Estimates, from a fitted model

# ML-estimated direct band-gap energy [electronvolts]; ML-estimated mean atomic volume [Å³]; ML-estimated thermal conductivity κ [W/(m K)]
Rb2PdN2 is 1.87 22.8 2.24
InCl<sub>3</sub> (indium chloride) is 5.64 26.5 1.69
KCl<sub>0.49</sub>Br<sub>0.51</sub> is 7.25 33.4 3.44
Au4SiC4 is 1.54 16.05 8.1
KEuO<sub>2</sub> (potassium europium oxide) is 2.88 16.80 4.19
FeWSe<sub>4</sub> (iron tungsten selenide) is 0.73 20.9 3.81
CaFe<sub>6</sub>Ag<sub>3</sub>F<sub>23</sub> (calcium iron silver fluoride) is 3.46 13.43 1.90
InO (Pnnm) is 2.28 17.46 17.3
Cl9Cs3Nd2 is 6.38 32.9 0.63
Hf<sub>2</sub>SN<sub>2</sub> is 3.17 14.17 11.2
In<sub>3</sub>NiAs<sub>3</sub> (indium nickel arsenide) (Cm, #8) is 0.73 22.9 6.3
MgSb<sub>2</sub>Se<sub>4</sub> is 1.35 26.8 1.00
Cs<sub>2</sub>AgBiBr<sub>1.24</sub>I<sub>4.76</sub> is 2.07 41.9 0.285
InF (indium fluoride) (Cmcm, #63) is 2.51 20.0 4.83
OsGaO4 is 0.79 10.47 9.6
BaCuErSe<sub>3</sub> (barium copper erbium selenide) is 2.17 25.3 1.17
Na<sub>2</sub>P<sub>4</sub>O<sub>11</sub> is 7.51 12.54 2.48
B4GeO8 is 7.01 10.09 7.9
V<sub>0.4</sub>Hf<sub>0.5</sub>N<sub>0.5</sub>O<sub>1.6</sub> (P2<sub>1</sub>/c, #14) is 2.91 12.83 3.57
In<sub>2</sub>Ta<sub>2</sub>Ga<sub>3</sub>La<sub>3</sub>O<sub>17</sub> is 5.10 13.01 1.53
InAgI<sub>4</sub> (indium silver iodide) is 2.58 39.6 0.414
La<sub>0.4</sub>Bi<sub>1.6</sub>S<sub>3</sub> (lanthanum bismuth sulfide) is 1.31 25.3 0.64
AuS<sub>0.9</sub>Se<sub>0.1</sub>I is 1.64 29.7 0.71
TlLuS<sub>2</sub> (thallium lutetium sulfide) is 2.98 24.8 1.39